This document contains no calculations or measurements, only machine-learned estimates of what each named method would give. Some random noise has been added.

The ML-r2SCAN value of the segregation energy (negative when the best interface site is more stable than a site inside the semiconductor) for C on a host lattice site sitting between the Ta5Si3 film and the Si(111) surface (remark: an idealized interface) is -0.21 eV.
The ML-r2SCAN segregation energy (negative when the best interface site is more stable than a site inside the semiconductor) for Ag at an interstitial site located at the Ge(001)/Au boundary (remark: an idealized interface) is -2.2 eV.
For reference, the ML-r2SCAN film-substrate work of separation (including relaxation, with the impurity remaining on the surface where it is more stable) for the Pt(111)/MgAl2O4(001) (spinel structure) stack with B impurities at 1.4e15 cm⁻² between the layers (remark: not checked against measurements) is about 0.22 J/m².
For a single Na atom replacing Ge paired with the C-on-Ge substitution at nearest-neighbour distance in SiGe, ordered as zinc blende (the real alloy is random), the neutral binding energy (referenced to the two isolated neutral defects, positive if pairing is favoured) expected from ML-HSE06 is about 0.4 eV.
We consider the IrGa (relaxed from COD 1523837)/SiGe(110) interface with substitutional Se (remark: an idealized interface), for which the ML-r2SCAN minimum segregation energy (interface minus semiconductor interior, at the most favourable site) is about -1.65 eV.
Our ML-HSE06 estimate of the pair binding strength (energy by which the neutral pair lies below its separate neutral constituents) for an interstitial Cl atom as a nearest neighbour of the Se_O substitutional defect in HfSiO4 (I41/amd) is 2.1 eV.
